Approximate values from a learned model

Crystal, Space group, Functional, Remark, Result
Ba3Sr4YIrO10, "R-3c, #167", ML-r2SCAN, without LO-TO splitting, highest Γ-point phonon frequency 557 cm^-1
MnScO4, "P-1, #2", ML-r2SCAN+U, -, G 72 GPa